ML-r2SCAN meta-GGA predicts that K2Ga2Te3Se3S4 (I-42d) (at 300 K) has a lattice thermal conductivity without isotope scattering of 0.5 W/mK. ML-r2SCAN meta-GGA predicts that amorphous Y59Mo26Sc15 oxide (remark: a learned potential made the glass) has a dielectric constant κ (static) of 19. ML-r2SCAN with hybrid band edges gives amorphous TiO1.22N0.52 on top of GaP (remark: a learned potential made the glass; this method failed a lab check) a conduction band offset (insulator relative to the semiconductor) of -0.2 eV. ML-r2SCAN+rVV10 gives CsGeBrF2 (No. 8) a valence-band hole effective mass of 0.9 m₀. ML-r2SCAN and r2SCAN+rVV10 gives Mg2Sc2Te5 (P63/mmc) an electronic dielectric constant of 9. ML-r2SCAN+rVV10 gives PbF4 (No. 139) a compression modulus of 42 GPa. ML-HSE06 hybrid DFT predicts that V3La5Sb2O15 (No. 19) has an estimated energy band gap of 1.9 eV. ML-r2SCAN meta-GGA gives Al3Os4Rh8 (P4/mmm) an estimated energy band gap of 0.0 eV. ML-r2SCAN+rVV10 gives a-Ge0.66Al0.2Sr0.14O0.88N0.587 (remark: a learned potential made the glass) a Young's modulus E of 101 GPa. ML-r2SCAN meta-GGA gives Ir9Ta2Hf (No. 123) a modulus of rigidity of 207 GPa. ML-r2SCAN+rVV10 predicts that GeBiTe3 (C2/m) (at 300 K) has a lattice thermal conductivity without isotope scattering of 1.0 W/mK. ML-HSE06 on a learned potential's paths gives Cu hopping between interstitial positions in CdCu2SiS4 (No. 31) (ion charge: 1, path: the easiest) a migration energy ΔEm of 0.2 eV.